Estimates, from a fitted model

# ML-estimated volume per atom [Å³]; ML-estimated Debye temperature [K]; ML-estimated bulk modulus K [gigapascals]; ML-estimated formation enthalpy [eV per atom]
Sr4LiW2N7 16.25 330 80 -1.02
Na₃AuO₃ 14.35 290 46.9 -1.25
AgGaCl₃ 26.0 150 15.1 -1.09
Au₃K₂Te 28.4 140 28.7 -0.54
MgCoF₆ 11.69 410 25.2 -2.54
Ag₉V₁₄O₃₅ 11.96 340 95 -1.94
AlMo₂ (P4₂/mnm, tetragonal) 15.18 500 209 -0.19
K₂HfCu₃F₁₂ 14.23 300 40.6 -2.75
HfMn₀.₂Pb₁.₈F₈ 14.49 240 54 -3.13
Ag₃AuO₃ 15.09 170 74 -0.16
YCuW₂S₈ 20.9 250 51 -0.89
ZnP4H12IMo12 (P31c) 11.34 380 123 -0.19
KSbRh₂Ru₂O₁₀ 12.25 390 134 -1.32
Mn₃O₂ 11.73 450 114 -1.47
Cs2Ca2BeI8 43.7 110 11.7 -1.59
V₂Gd₃AgO₁₀ 13.82 360 118 -2.96
Cs₄Cd₄PBr₆Cl₃ 33.8 140 18.9 -1.45
Na₃KHSe₂O₄F₆ (C2/c, monoclinic) 14.54 280 25.2 -1.96
ordered Ca₀.₅Ba₀.₅F₂ 16.40 350 63 -4.23
ZnH₈C₆N₀.₅B₁.₅Cl₂O₂ 11.69 270 13.3 -0.53
Ca0.3La1.25Ba1.45Cu2.9Cd0.1O6.4 13.92 380 107 -2.18
LiTbCdH₂O₂ 11.54 350 67 -1.69
Mg₆AsN₃ 13.78 620 102 -0.88
Si₃Pt₅ 15.01 280 219 -0.64
Rb₂TlCr₅As₂S₁₂ 21.5 260 45.3 -0.81
TiGe₁₆ 20.8 340 77 -0.02
Li₂V₂CuAs₂O₁₂ 11.62 440 62 -1.93
Yb₉Cd₄Bi₉ 30.2 150 46.3 -0.73
Ta3Zn3C 14.48 350 189 -0.33
Hf₅In₄C₂ 18.61 300 124 -0.63
NaCH₅N 9.68 370 12.9 -0.26
K2Hg2CoBr8 (C2/m) 31.6 120 15.1 -1.07